At the ML-r2SCAN level, a-Ta2O5–SiO2–HfO2 (63.9 mol% Ta2O5, 19.7 mol% SiO2, 16.4 mol% HfO2) (remark: a learned potential made the glass) shows a static k value of 15.7.

According to ML-r2SCAN, a-SiO2–Al2O3–B2O3 (74.2 mol% SiO2, 17 mol% Al2O3, 8.8 mol% B2O3) (remark: a learned potential made the glass) has a static k value of 4.46.

According to ML-r2SCAN, a-In2O3-ZnO-SnO2 (molar ratio 47.1:27.9:25) (remark: a learned potential made the glass) has a static k value of 15.7.

At the ML-r2SCAN level, amorphous Ge58S36Te6 (remark: a learned potential made the glass) shows a static k value of 21.4.

At the ML-r2SCAN level, amorphous Hf78Sr22 oxynitride with 20% N (remark: a learned potential made the glass) shows a static k value of 18.5.

At the ML-r2SCAN level, amorphous Fe54Mg46 oxide (remark: a learned potential made the glass) shows a static k value of 12.7.

According to ML-r2SCAN, a-SiO2–B2O3–Ga2O3 (88.9 mol% SiO2, 8.3 mol% B2O3, 2.8 mol% Ga2O3) (remark: a learned potential made the glass) has a static k value of 3.85.

At the ML-r2SCAN level, a-HfO2–SiO2–La2O3–Ta2O5 (55.2 mol% HfO2, 29.9 mol% SiO2, 12.1 mol% La2O3, 2.9 mol% Ta2O5) (remark: a learned potential made the glass) shows a static k value of 15.4.